Machine-learning estimates, not calculations

{"compound": "Fm-3m CaSe(100) on R-3m Ba2PCl(10-14)", "method": "estimated r2SCAN+rVV10", "W_sep [J/m²]": 0.5}
{"compound": "F4̄3m ScNiSb(110)/R3̄ Ba₂BiSbO₆(112̄0)", "method": "estimated r2SCAN+rVV10", "W_sep [J/m²]": 2.04}
{"compound": "R3̄m KTbS₂(101̄4)/F4̄3m ZnTe(110)", "method": "estimated r2SCAN+rVV10", "W_sep [J/m²]": 0.38}
{"compound": "Cmcm HfSi₂(010)/Fm3̄m ThN(100)", "method": "estimated r2SCAN+rVV10", "W_sep [J/m²]": 3.82}